Approximate values from a learned model for known or invented materials (not first-principles results):

## tetragonal Si<sub>2</sub>BAs [#122], Ni interstitial defect (Ni<sub>i</sub>)
an ML model of the study of a defect (r²SCAN, against HSE06's band edges) results
remark: further charges may be stable
defect formation energy E<sub>f</sub> (E<sub>F</sub> at midgap, most favorable chemical potentials): 2.2 eV

## triclinic Pd<sub>4</sub>CuSr<sub>3</sub>Br<sub>16</sub> [#2], (031) facet
ML-DFT (r2SCAN) results
surface energy γ: 0.2 J/m2

## Ir(001) in contact with orthorhombic perovskite-type SrHfO<sub>3</sub>(001)
ML-r²SCAN+rVV10 results
remark: this method failed a lab check
separation work: 2.0 J/m2

## AlN(000-1) with a Ta<sub>3</sub>B<sub>4</sub> overlayer
ML-r²SCAN with HSE06 band edges results
remark: this method failed a lab check
barrier height Φ<sub>Bn</sub>: 2.2 eV

## amorphous SiO<sub>2</sub>/HfO<sub>2</sub> with a mixed-oxide dipole layer (50% Mg, 50% In, 3.6×10¹⁴ cations/cm²)
ML-DFT (r2SCAN) results
remark: a learned potential made the glass; this method failed a lab check; the HfO2 is largely crystalline
Vth change: -0.26 V

## triclinic MgSi<sub>2</sub>H<sub>2</sub>Br<sub>2</sub> [#1], absolute temperature 300 K
ML-r²SCAN+rVV10 results
isotope-pure lattice thermal conductivity (LTC): 1.9 W/m·K

## monoclinic scandium disilicate (Sc<sub>2</sub>Si<sub>2</sub>O<sub>7</sub>) [#14]
ML-r²SCAN+rVV10 results
effective mass of a hole (m*<sub>h</sub>): 3 mₑ

## NbC(100) [Fm-3m]/ZnS(100) [F-43m] interface
ML-r²SCAN+rVV10 results
remark: this method failed a lab check
ideal work of separation (W<sub>sep</sub>): 1.0 J/m2